Surrogate-model predictions for real and hypothetical materials.

We ran ML-DFT (r2SCAN) on Sr2NbN3 (space group C2/c) and found that its electron effective mass is 1.10 electron masses. When the Ge_Sc + Sc_Ge antisite pair in Y2Sc2Ge2C (space group I4/mmm) (charge: 0) is calculated with ML-DFT (r2SCAN), the energy to exchange two nearby atoms is 5.88 eV. When CoIn on amorphous HfO2 is calculated with ML-DFT (r2SCAN) (remark: a learned potential made the glass; this method failed a lab check), the effective work function is 4.01 eV. We ran ML-r2SCAN+rVV10 with HSE06 band edges on Tl(0001) on PbWO4(001) (scheelite structure) and found that its electron barrier is 0.82 eV. When the (010) surface of In2TeSe (space group Cm) is calculated with ML-r2SCAN+rVV10, the ionization energy is 5.33 eV. We ran ML-hybrid DFT (HSE06) on RuMo8S15 (space group Cm) and found that its electronic permittivity is 13.0. When Ca2La5O3N4 (space group I4/mmm) is calculated with ML-r2SCAN+rVV10, the predicted band gap is 0.00 eV. When the (102) surface plane of BaGaN (space group P4/nmm) is calculated with ML-DFT (r2SCAN), the work function is 2.35 eV.